1. phosphorus indium silicon aluminum oxide glass (In/(P+In+Si+Al) = 0.37, Si/(P+In+Si+Al) = 0.06, Al/(P+In+Si+Al) = 0.04): ML-DFT (r2SCAN) (remark: a learned potential made the glass) low-frequency dielectric constant 7.7
2. gallium titanium oxide glass (Ti/(Ga+Ti) = 0.36): ML-DFT (r2SCAN) (remark: a learned potential made the glass) low-frequency dielectric constant 16.0
3. Ba₂Co₂O₉Pb₂Sr [P4/mmm]: ML-r2SCANh (remark: without LO-TO splitting) top zone-centre optical mode 620 cm⁻¹
4. a-SiO₂/a-HfO₂ (Ti oxide layer, 3.6×10¹⁴ cations cm⁻²): ML-DFT (r2SCAN) (remark: a learned potential made the glass; this method failed a lab check; the HfO2 is largely crystalline) ΔVth -0.090 V
5. BaLi₂O₂ [I4₁/amd], interstitial Li diffusion, ion charge: 1, path: the easiest: ML-r2SCAN on a learned potential's paths activation energy for migration 0.36 eV
6. BaF₆K₂Mg [P4/mmm]: ML-r2SCAN+U effective hole mass 3.6 mₑ
7. C₃H₁₀Cl₃AlN [P1̄]: ML-r2SCAN+rVV10 effective hole mass 9.0 mₑ
8. amorphous Ga43Mg37Ta20 oxide: ML-DFT (r2SCAN) (remark: a learned potential made the glass) energy of formation -2.64 eV/atom
9. MgO₃Pt [R3̄]: ML-hybrid DFT (HSE06) ε(0) 9.5
10. TiRhIr2 [P4/mmm]: ML-DFT (r2SCAN) formation enthalpy -0.74 eV/atom
11. BaCuSi4O10 [Cmce]: ML-hybrid DFT (HSE06) formation enthalpy -2.76 eV/atom
12. InₓGa₁₋ₓSb (x = 0.5)/InₓAl₁₋ₓSb (x = 0.375) heterojunction, pseudomorphic on GaAs₀.₄₃₇₅Sb₀.₅₆₂₅(001): ML-HSE06 with spin–orbit coupling (remark: this method failed a lab check) valence band offset (In₀.₅Ga₀.₅Sb relative to In₀.₃₇₅Al₀.₆₂₅Sb) 0.31 eV